A fitted model's guesses for possibly hypothetical materials:

[ML-HSE06] Cs2Rb5ICl2O14 (C2/m), (10-1) surface, from the bulk band edges: electron affinity χ = 1.3 eV
[ML-HSE06] Mn2 O8 Sr3(0001) surface (R-3m), from the bulk band edges: electron affinity χ = 1.0 eV